Machine-learning estimates, not calculations

estimated r²SCAN+rVV10 predicts that a bcc Mo(100)/cubic PbSe(100) stack (remark: this method failed a lab check: work of separation) has a work of separation of 2.62 J m⁻².
estimated r²SCAN+rVV10 gives a fcc Cu(111)/orthorhombic Ca₃GeO(011) stack (remark: this method failed a lab check: work of separation) a work of separation of 2.16 J m⁻².
estimated r²SCAN+rVV10 gives a CrB-type NiB(110)/hexagonal ScTe(10-10) stack a work of separation of 1.67 J m⁻².
estimated r²SCAN+rVV10 predicts that a tetragonal Tb₂O₂Te(103)/orthorhombic BaPbO₃(001) stack has a work of separation of 1.74 J m⁻².
estimated r²SCAN+rVV10 gives Pnma HfSi(001) on R-3m RbSmO2(0001) (remark: this method failed a lab check: work of separation) a work of separation of 0.3 J m⁻².
estimated r²SCAN+rVV10 predicts that P63/mmc NbSe2(0001) on Fd-3m C(100) (remark: this method failed a lab check: work of separation) has a work of separation of 1.27 J m⁻².
estimated r²SCAN+rVV10 predicts that a fluorite-type PtIn₂(111)/hexagonal Pt₂B(0001) stack has a work of separation of 2.63 J m⁻².
estimated r²SCAN+rVV10 predicts that P42/mnm RuO2(101) on P-31m SrSb2O6(11-20) (remark: this method failed a lab check: work of separation) has a work of separation of 1.48 J m⁻².